Estimates for ideal, clean interfaces

estimated r2SCAN+rVV10 predicts that orthorhombic MoP2(010) on top of tetragonal Sr4As2O(001) (remark: this method failed a lab check: work of separation) has a work of separation of 1.09 J/m².
estimated r2SCAN+rVV10 predicts that trigonal Pr2O2S(0001) on top of rock-salt LiF(100) has a work of separation of 0.48 J/m².